Estimates, from a fitted model

Table. ML-estimated electrical resistivity [μΩ cm].
Be<sub>2</sub>Pb<sub>4</sub>O = 68
TiTaLaHfC<sub>4</sub> = 62
PdTaSe<sub>5</sub> = 69
Yb<sub>2</sub>Eu<sub>2</sub>As<sub>3</sub> = 334
Ti<sub>0.83</sub>Hf<sub>0.17</sub>C<sub>0.98</sub> [Fm-3m, No. 225] = 34.2
Zr<sub>2</sub>NaSbSe<sub>2</sub> = 157
HfSiNi = 203
SrCa<sub>3</sub>O = 32.0
Co5P3 [Pnma] = 121
Mg<sub>9</sub>Pd<sub>4</sub>Ce<sub>11</sub> = 120
AgNi2S2 = 61
Fe<sub>2</sub>YB<sub>2</sub>C = 89
LaPtIn2.7Zn1.3 = 27.0
NdAl0.54Si1.46 [I4_1/amd] = 59
Ce2NSn2 = 124
Os<sub>2</sub>KAs<sub>2</sub> = 126